Output of a DFT surrogate:

At the ML-r2SCAN level, Cr2Co5Re2Pt2Rh in Cmcm, no. 63 shows a spin polarisation of current of -1 %.
According to ML-r²SCAN shifted to the HSE06 gap, V4As2O4S5 in P1, no. 1 has an efficiency of an ideal solar cell 0.5 μm thick by direct absorption of 23.4 %.